1. Nb3Rh contact on β-Ga2O3 (001): ML-r²SCAN with HSE06 band edges (remark: this method failed a lab check) n-type Schottky barrier 0.04 eV
2. Mg2Er contact on O-terminated diamond (100): ML-r²SCAN with HSE06 band edges (remark: this method failed a lab check; 4f levels left out) n-type Schottky barrier 3.88 eV
3. Sc3RuC4 contact on AlGaN2 (000-1): ML-r²SCAN with HSE06 band edges (remark: this method failed a lab check) n-type Schottky barrier 1.37 eV
4. ZrOs2 contact on ZnO (000-1): ML-r²SCAN with HSE06 band edges (remark: this method failed a lab check) n-type Schottky barrier 0.19 eV